Surrogate-model predictions for known or invented materials (not simulated directly).

With ML-r²SCAN+rVV10, we obtain for tetragonal RbGaSe2 (I4/mcm, no. 140) a magnetization M of 0.000 Bohr magnetons per atom.

With ML-r²SCAN, we obtain for FePdZnGa (F-43m) a magnetization M of 0.000 Bohr magnetons per atom.

With ML-r²SCAN, we obtain for orthorhombic LiHg2TaN3F (Pbca, no. 61) a magnetization M of 0.000 Bohr magnetons per atom.

Calculations on tetragonal ZnGeB2N4 (I-42m, no. 121) with ML-r²SCAN yield a magnetization M of 0.000 Bohr magnetons per atom.

Calculations on tetragonal SrTa2N4 (P4122, no. 91) with ML-HSEsol yield a magnetization M of 0.000 Bohr magnetons per atom.

Calculations on monoclinic Ac3BiO6 (P21/m, no. 11) with ML-r²SCAN yield a magnetization M of 0.000 Bohr magnetons per atom.

Calculations on MnSi6Bi12Os4Rh4 (R-3m) with ML-r²SCAN yield a magnetization M of 0.001 Bohr magnetons per atom.

Calculations on cubic TiCr (Pm-3m, no. 221) with ML-r²SCAN yield a magnetization M of 0.577 Bohr magnetons per atom.

Calculations on MoNb2O4 (R-3m) with ML-r²SCAN+U yield a magnetization M of 0.000 Bohr magnetons per atom.

With ML-r²SCAN, we obtain for 6H-perovskite Ba3CaRu2O9 a magnetization M of 0.000 Bohr magnetons per atom.

Calculations on tetragonal Ca23Se22(Se2)2 (P4/mmm, no. 123) with ML-r²SCAN yield a magnetization M of 0.000 Bohr magnetons per atom.

With ML-r²SCAN+U, we obtain for tetragonal GaMoCl2F (P4/mmm, no. 123) a magnetization M of 0.000 Bohr magnetons per atom.